glassy Ti28La4.2Mg2.8O65 | ML-r2SCAN+rVV10 (remark: a learned potential made the glass) | mean bond length: 2.047 Å
amorphous Sn34Mo12Se54 | ML-r2SCAN+rVV10 (remark: a learned potential made the glass) | mean bond length: 2.656 Å
glassy Sn22.2Ga7.7Zn4.4In2.2O63.6 | ML-r2SCAN+rVV10 (remark: a learned potential made the glass) | mean bond length: 2.036 Å
glassy Sr46.2Zr2.9O48.3N2.5 | ML-r2SCAN+rVV10 (remark: a learned potential made the glass) | mean bond length: 2.516 Å
amorphous La45Si42Hf7Li6 oxide | ML-r2SCAN+rVV10 (remark: a learned potential made the glass) | mean bond length: 2.199 Å
melt-quenched amorphous titanium-gallium (84 at.% Ti and 16 at.% Ga) | ML-r2SCAN+rVV10 (remark: a learned potential made the glass) | mean bond length: 2.842 Å
amorphous N33Ti25B22Si20 oxide | ML-r2SCAN+rVV10 (remark: a learned potential made the glass) | mean bond length: 1.690 Å
glassy Hf11.3La11.7Al7.7Ti5.9O63.4 | ML-r2SCAN+rVV10 (remark: a learned potential made the glass) | mean bond length: 2.189 Å
amorphous Sb21Zr30Se29Te20 | ML-r2SCAN+rVV10 (remark: a learned potential made the glass) | mean bond length: 2.724 Å
amorphous Zr47Al40Y13 oxide | ML-r2SCAN+rVV10 (remark: a learned potential made the glass) | mean bond length: 2.057 Å
amorphous Ni65N27P8 | ML-r²SCAN (remark: a learned potential made the glass) | mean bond length: 2.345 Å
glassy arsenic-selenium-sulfur (15 at.% As, 62 at.% Se and 23 at.% S) | ML-r2SCAN+rVV10 (remark: a learned potential made the glass) | mean bond length: 2.325 Å